Machine-learning estimates, not calculations

compound	space group	case	theory	migration barrier [eV]
zincblende TeZn	F4̄3m, No. 216	Sb hopping between interstitial positions, 1- charge state	ML-predicted r2SCAN meta-GGA	0.71